Q: What does ML-DD-RSH-CAM give for an interstitial H atom in lutetium orthoniobate (LuNbO4) [P2/c] (remark: further charges may be stable)?
A: The (1+/0) defect level above the top of the valence band is 4.52 eV.

Q: What does ML-DD-RSH-CAM give for P on N's site in Er2Al3N5 [Pca21] (remark: further charges may be stable; 4f levels left out)?
A: The (1+/0) defect level above the top of the valence band is 0.81 eV.

Q: What does ML-DD-RSH-CAM give for substitutional Li on the Mg site in Ba2Mg3F10 [C2/m] (remark: further charges may be stable)?
A: The (1+/0) defect level above the top of the valence band is 2.05 eV.

Q: What does ML-r²SCAN with HSE06 band edges give for substitutional N on the O site in zinc(II) carbonate (ZnCO3) [R-3c] (remark: further charges may be stable)?
A: The (1+/0) defect level above the top of the valence band is 0.41 eV.

Q: What does ML-DD-RSH-CAM give for Sb on Te's site in Rb2Te3 [Pnma] (remark: further charges may be stable)?
A: The (1+/0) defect level above the top of the valence band is 0.28 eV.

Task: estimate the ML-r²SCAN+rVV10 with HSE06 band edges result for substitutional Ni on the Si site in ordered Si0.75Ge0.25Te [R3m] (remark: further charges may be stable).
Answer: (1+/0) defect level above the top of the valence band 0.01 eV

Task: estimate the ML-DD-RSH-CAM result for Fe on Ga's site in CuGa2AsSe2 [I-4m2] (remark: further charges may be stable).
Answer: (1+/0) defect level above the top of the valence band 0.01 eV

Q: What does ML-DD-RSH-CAM give for an O monovacancy in SrSn2O3 [C2/c] (remark: further charges may be stable)?
A: The (1+/0) defect level above the top of the valence band is 0.81 eV.

Q: What does ML-r²SCAN+rVV10 with HSE06 band edges give for an interstitial H atom in Ag2CdSnSeS3 [Cm] (remark: further charges may be stable)?
A: The (1+/0) defect level above the top of the valence band is 1.09 eV.

Task: estimate the ML-r²SCAN+rVV10 with HSE06 band edges result for substitutional Ce on the Ca site in CaYCuTeSe2 [Cmcm] (remark: further charges may be stable).
Answer: (1+/0) defect level above the top of the valence band 1.19 eV

Q: What does ML-DD-RSH-CAM give for O vacancy in Sc2O3 [C2/m] (remark: further charges may be stable)?
A: The (1+/0) defect level above the top of the valence band is 4.96 eV.

Q: What does ML-HSE06 give for substitutional Gd on the Sr site in strontium vanadate fluorapatite (Sr5V3O12F) (remark: further charges may be stable; 4f levels left out)?
A: The (1+/0) defect level above the top of the valence band is 4.68 eV.

Q: What does ML-HSE06 give for Cl on O's site in C13H11CuN3O2S [P-1] (remark: further charges may be stable)?
A: The (1+/0) defect level above the top of the valence band is 1.17 eV.

Task: estimate the ML-r²SCAN with HSE06 band edges result for an interstitial Li atom in TiV2O7 [R-3c] (remark: further charges may be stable).
Answer: (1+/0) defect level above the top of the valence band 3.13 eV

Q: What does ML-DD-RSH-CAM give for an Al-on-As antisite defect in ordered AlAs0.5P0.5 [I-42d] (remark: further charges may be stable)?
A: The (1+/0) defect level above the top of the valence band is 0.97 eV.

Task: estimate the ML-DD-RSH-CAM result for O vacancy in ErVO4 [I41/a] (remark: further charges may be stable; 4f levels left out).
Answer: (1+/0) defect level above the top of the valence band 4.28 eV

Task: estimate the ML-HSE06 result for an O monovacancy in C3H5KO4 [P2_1/c] (remark: further charges may be stable).
Answer: (1+/0) defect level above the top of the valence band 1.56 eV

Task: estimate the ML-r²SCAN with HSE06 band edges result for the P self-interstitial in CaSiP2 [I-42d] (remark: further charges may be stable).
Answer: (1+/0) defect level above the top of the valence band 0.82 eV

Q: What does ML-DD-RSH-CAM give for substitutional Sn on the As site in zinc silicon diarsenide (ZnSiAs2) [I-42d] (remark: further charges may be stable)?
A: The (1+/0) defect level above the top of the valence band is 0.22 eV.

Q: What does ML-r²SCAN with HSE06 band edges give for interstitial S in MgZnPt2S4 [P-4m2] (remark: further charges may be stable)?
A: The (1+/0) defect level above the top of the valence band is 0.46 eV.

Q: What does ML-r²SCAN+rVV10 with HSE06 band edges give for S on Pb's site in BaPbS2 [P21/c] (remark: further charges may be stable)?
A: The (1+/0) defect level above the top of the valence band is 0.45 eV.

Task: estimate the ML-r²SCAN with HSE06 band edges result for S on O's site in Sn3GeO8 [Immm] (remark: further charges may be stable).
Answer: (1+/0) defect level above the top of the valence band 1.09 eV

Task: estimate the ML-DD-RSH-CAM result for substitutional Sb on the Se site in magnesium selenide (MgSe) [Fm-3m] (remark: further charges may be stable).
Answer: (1+/0) defect level above the top of the valence band 1.02 eV

Task: estimate the ML-HSE06 result for substitutional S on the F site in lithium tetrafluoroaurate (LiAuF4) [C2/c] (remark: further charges may be stable).
Answer: (1+/0) defect level above the top of the valence band 1.93 eV

Task: estimate the ML-DD-RSH-CAM result for Sb on Ge's site in Sr3CaGe2 [P4/m] (remark: further charges may be stable).
Answer: (1+/0) defect level above the top of the valence band 0.67 eV

Q: What does ML-HSE06 give for the O self-interstitial in HfSnPBr3O5 [C2] (remark: further charges may be stable)?
A: The (1+/0) defect level above the top of the valence band is 0.86 eV.

Task: estimate the ML-DD-RSH-CAM result for an O monovacancy in SrCu2O2 [I4_1/amd] (remark: further charges may be stable).
Answer: (1+/0) defect level above the top of the valence band 1.46 eV

Q: What does ML-HSE06 give for substitutional Bi on the Si site in Li2HgSiTe3S [Cm] (remark: further charges may be stable)?
A: The (1+/0) defect level above the top of the valence band is 0.85 eV.

Task: estimate the ML-r²SCAN+rVV10 with HSE06 band edges result for In on Cd's site in ZnCd3Se4 [Pmn21] (remark: further charges may be stable).
Answer: (1+/0) defect level above the top of the valence band 1.74 eV

Task: estimate the ML-HSE06 result for interstitial S in In3SbS4 [I-42d] (remark: further charges may be stable).
Answer: (1+/0) defect level above the top of the valence band 0.54 eV

Task: estimate the ML-HSE06 result for Li on Fe's site in LiFeGeSe2S2 [I-4m2] (remark: further charges may be stable).
Answer: (1+/0) defect level above the top of the valence band 0.39 eV

Task: estimate the ML-r²SCAN+rVV10 with HSE06 band edges result for substitutional Br on the Se site in Er2MgSe4 spinel (remark: further charges may be stable; 4f levels left out).
Answer: (1+/0) defect level above the top of the valence band 2.15 eV